Surrogate-model predictions

quartz (SiO2) in P3221, B on the Si site paired with a C_i interstitial | ML-estimated HSE06 (remark: shallow levels aren't counted) | 0/-1 charge-state transition energy above the VBM 5.36 eV
w-AlN, complex of barium substituting for aluminum and an extra, interstitial nickel atom | ML-estimated HSE06 (remark: shallow levels aren't counted) | +1/0 thermodynamic level (from VBM) 1.87 eV
wurtzite ZnO, La on Zn's site next to Sn on Zn's site | ML-predicted HSE06 (remark: shallow levels aren't counted) | transition level above valence band (+3/+2) 1.98 eV
monoclinic HfO2 in P21/c, La-on-Hf substitution as a nearest neighbour of a single P atom replacing Hf | surrogate HSE06 (remark: shallow levels aren't counted) | ε(+2/+1) referenced to the valence band edge 0.28 eV
4H-SiC, Na occupying one C site directly beside substitutional Al on the Si site | surrogate HSE06 (remark: shallow levels aren't counted) | transition level above valence band (-2/-3) 2.95 eV
bixbyite Y2O3, Zr in place of one Y atom beside Nb substituting for Y | estimated HSE06 (remark: shallow levels aren't counted) | transition level above valence band (+1/0) 5.02 eV
β-Si3N4 in P63/m, Nb on Si's site next to interstitial N | ML-predicted HSE06 (remark: shallow levels aren't counted) | ε(+2/+1) referenced to the valence band edge 0.31 eV
bulk hexagonal BN, Cr_i interstitial paired with an extra, interstitial iron atom | ML-HSE06 (remark: shallow levels aren't counted) | (0/-1) level measured from the valence band maximum 4.81 eV
HfZrO4 in Pc, substitutional Zn on the Hf site and a single Al atom replacing Zr on neighbouring sites, an ordered alloy | ML-predicted HSE06 (remark: shallow levels aren't counted) | energy of the -3/-5 transition above the valence band top 5.54 eV
alpha-quartz GeO2, Mg_Ge-H_i pair | estimated HSE06 (remark: shallow levels aren't counted) | transition level for 0/-1 relative to the VBM 2.19 eV
wurtzite GaN, B_Ga-Sr_Ga pair | ML-predicted HSE06 (remark: shallow levels aren't counted) | thermodynamic 0/-1 level above the valence band 1.04 eV
monoclinic ZrO2, fluorine on the oxygen site next to tungsten on the zirconium site | surrogate HSE06 (remark: shallow levels aren't counted) | (0/-1) level measured from the valence band maximum 5.05 eV